Estimated by a model fitted to DFT

1. β-Ta2N (11-2-1) on rhombohedral Ni3Se2 (01-12): ML-estimated r2SCAN+rVV10 work of separation 2.55 J/m^2
2. hexagonal SrPd5 (0001) on cubic KBr (100): ML-estimated r2SCAN+rVV10 (remark: this method failed a lab check: work of separation) work of separation 0.68 J/m^2
3. Sr(111) on BeAl2O4(101) (olivine structure): ML-estimated r2SCAN+rVV10 (remark: this method failed a lab check: a work of adhesion's change between two substrates) work of separation 1.36 J/m^2
4. body-centered tetragonal In (001) on tetragonal TaAs (001): ML-estimated r2SCAN+rVV10 work of separation 2.99 J/m^2